# Learned estimates of DFT results for real and hypothetical materials (not first-principles results)

ML-HSE06 hybrid DFT run on SbOBr (P21/c), (010) face, from the bulk band edges finished: ionisation energy = 6.86 eV
ML-HSE06 hybrid DFT run on AgWTeO6 (C2/c), (001) face, from the bulk band edges finished: ionisation energy = 6.28 eV
ML-HSE06 hybrid DFT run on Sr2ZnO3 (C2/c), (10-1) face, from the bulk band edges finished: ionisation energy = 4.67 eV
ML-r2SCAN meta-GGA run on Mg2TiO4 (P3), (01-12) face, from the bulk band edges finished: ionisation energy = 6.46 eV
ML-r2SCAN meta-GGA run on FeAlCrO4 (Imma), (001) surface, from the bulk band edges finished: ionisation energy = 4.74 eV
ML-HSE06 hybrid DFT run on Nb2O5 (Pmmn), (013) face, from the bulk band edges finished: ionisation energy = 8.10 eV
ML-HSE06 hybrid DFT run on Co3MnSe4 (Cm), (100) face, from the bulk band edges finished: ionisation energy = 6.07 eV
ML-HSE06 hybrid DFT run on Cs2U2O7 (P21/c), (001) face, from the bulk band edges finished: ionisation energy = 5.14 eV
ML-HSE06 hybrid DFT run on La4SiCO10 (Pnnm), (110) face, from the bulk band edges finished: ionisation energy = 6.33 eV
ML-r2SCAN meta-GGA run on BeSe (F-43m), (110) face, from the bulk band edges finished: ionisation energy = 6.15 eV
ML-r²SCAN+rVV10 run on K3CS3 (P21/c), (100) face, from the bulk band edges finished: ionisation energy = 3.74 eV
ML-r²SCAN+rVV10 run on C12H16CoN2O6 (P63mc), (0001) surface, from the bulk band edges finished: ionisation energy = 4.56 eV